Surrogate-model predictions for known or invented materials.

Crystal; Space group; Theory; Estimated band-gap energy [eV]
InLiO4Pb; P4122; ML-hybrid DFT (HSE06); 2.58
RaTiTeO6; P-31c; ML-hybrid DFT (HSE06); 4.04
VInGaCo; P4/mmm; ML-hybrid DFT (HSE06); 0.00
SSrV; Pca21; ML-hybrid DFT (HSE06); 0.00
AsSrNbO6; P42nm; ML-hybrid DFT (HSE06); 3.24
Ni2Si(As2O7)2; C2/c; ML-hybrid DFT (HSE06); 4.59
Co17Se20; P-1; ML-hybrid DFT (HSE06); 0.00
C10H14Cl2N8O3; P-1; ML-hybrid DFT (HSE06); 4.06
Mg3S2Te; Immm; ML-GW (G0W0@r²SCAN); 2.80
Al2LiO2Sb; Cm; ML-HSE06+D3; 1.32
Bi4S3Se3; R3m; ML-GW (G0W0@r²SCAN); 0.93
O13Ta2Ti4; Ima2; ML-hybrid DFT (HSE06); 3.53
B2CdO5Sr; C2/c; ML-GW (G0W0@r²SCAN); 6.09
Bi6In8Sn; R-3; ML-hybrid DFT (HSE06); 0.00
Rb2ReBr4Cl2; P-4; ML-hybrid DFT (HSE06); 2.78
N2ZnZr; I41/amd; ML-DD-RSH-CAM with spin-orbit coupling; 1.89